Formula	Space group	Method	Result
KMnCl3	P4/mbm	ML-r²SCAN+U	electron effective mass m_e* along the c direction 1.8 m0
BaLa5Ga3	Cmcm	ML-DFT (r2SCAN)	maximum plasma frequency 2.0 eV